Machine-learning estimates (not first-principles results).

* crystalline Mo3Nb on amorphous HfO2 with 4.5 O/nm² between them: ML-r²SCAN (remark: a learned potential made the glass; this method failed a lab check) eWF 4.15 eV
* crystalline V₃AlN₄ in contact with a-HfO₂, with 4.5 interfacial O atoms per nm²: ML-r²SCAN (remark: a learned potential made the glass; this method failed a lab check) eWF 5.06 eV
* Ag3Al on amorphous Al2O3: ML-r²SCAN (remark: a learned potential made the glass; this method failed a lab check) eWF 3.96 eV
* AlV in contact with a-Al₂O₃, with 2 interfacial O atoms per nm²: ML-r²SCAN (remark: a learned potential made the glass; this method failed a lab check) eWF 3.86 eV
* NiMo in contact with a-HfO₂: ML-r²SCAN (remark: a learned potential made the glass; this method failed a lab check) eWF 4.11 eV
* crystalline Zr₃RuC₄ in contact with a-HfO₂, with 7 interfacial O atoms per nm²: ML-r²SCAN (remark: a learned potential made the glass; this method failed a lab check) eWF 3.93 eV
* crystalline TaScN₂ in contact with a-ZrO₂: ML-r²SCAN (remark: a learned potential made the glass; this method failed a lab check) eWF 3.53 eV
* LaMg in contact with a-ZrO₂: ML-r²SCAN (remark: a learned potential made the glass; this method failed a lab check) eWF 3.57 eV
* Al₃Re in contact with a-Al₂O₃, with 4.5 interfacial O atoms per nm²: ML-r²SCAN (remark: a learned potential made the glass; this method failed a lab check) eWF 3.75 eV
* Cd₃Sr in contact with a-HfO₂: ML-r²SCAN (remark: a learned potential made the glass; this method failed a lab check) eWF 3.32 eV
* Co₃Al in contact with a-SiO₂: ML-r²SCAN (remark: a learned potential made the glass; this method failed a lab check) eWF 4.11 eV
* crystalline Hf₃TaN₄ in contact with a-Al₂O₃, with 4.5 interfacial O atoms per nm²: ML-r²SCAN (remark: a learned potential made the glass; this method failed a lab check) eWF 4.22 eV
* crystalline Au₃Ta in contact with a-HfO₂: ML-r²SCAN (remark: a learned potential made the glass; this method failed a lab check) eWF 4.37 eV
* crystalline HfNbC₂ in contact with a-ZrO₂: ML-r²SCAN (remark: a learned potential made the glass; this method failed a lab check) eWF 3.93 eV
* crystalline Mo₃TiN₄ in contact with a-Al₂O₃: ML-r²SCAN (remark: a learned potential made the glass; this method failed a lab check) eWF 3.62 eV
* largely disordered AlBe in contact with a-HfO₂: ML-r²SCAN (remark: a learned potential made the glass; this method failed a lab check) eWF 3.54 eV
* Al₃Ni in contact with a-HfSiO₄: ML-r²SCAN (remark: a learned potential made the glass; this method failed a lab check) eWF 3.93 eV
* Si on amorphous HfSiO4: ML-r²SCAN (remark: a learned potential made the glass; this method failed a lab check) eWF 4.02 eV
* crystalline Ta₃TiN₄ in contact with a-HfO₂: ML-r²SCAN (remark: a learned potential made the glass; this method failed a lab check) eWF 4.69 eV
* Ag₃V in contact with a-HfO₂: ML-r²SCAN (remark: a learned potential made the glass; this method failed a lab check) eWF 3.96 eV
* crystalline Hf₃W in contact with a-Al₂O₃: ML-r²SCAN (remark: a learned potential made the glass; this method failed a lab check) eWF 3.65 eV
* crystalline PtW in contact with a-HfO₂: ML-r²SCAN (remark: a learned potential made the glass; this method failed a lab check) eWF 4.50 eV
* GaLa in contact with a-HfSiO₄: ML-r²SCAN (remark: a learned potential made the glass; this method failed a lab check) eWF 3.67 eV
* ReTl in contact with a-HfO₂: ML-r²SCAN (remark: a learned potential made the glass; this method failed a lab check) eWF 4.01 eV